Machine-learning estimates for possibly hypothetical materials (not simulated directly):

Within ML-r2SCAN+rVV10, Pd (001) on top of wolframite-structured MgWO₄ (010) (remark: this method failed a lab check) is found to have a separation work of 0.85 J/m².
Li₂Co₃TaO₈ (space group P6₃mc) was studied in ML-r2SCAN+rVV10, where its elastic shear modulus equals 87 GPa.
Na₆Bi₂O (space group C2/m) was studied in ML-PBEsol with spin–orbit coupling, where its electrical resistivity at 300 K equals 54 uOhm cm.
Within ML-r²SCAN, yttrium tetraboride (space group P4/mbm) is found to have an average linear thermal expansion coefficient at 300 K of 5.4 ppm/°C.
A neutral V_{La} center in La₂Cr₄Se₂S₇ (space group R3) (La-rich) was studied in ML-r²SCAN, where its formation energy E_f equals 7.15 eV.
the Y₅PSe₆(111̄) surface (space group P1̄) was studied in ML-r²SCAN, where its ionization energy equals 5.19 eV.
The (10-17) surface of Sb2Te2S (space group R-3m) (from the bulk band edges) was studied in ML-r2SCAN+rVV10, where its ionization energy equals 4.61 eV.
Within ML-DD-RSH-CAM, a Ni_{Ag} center in silver(I) sulfite (space group P2₁/c) (remark: further charges may be stable) is found to have a transition level ε(0/−) measured from the VBM of 4.11 eV.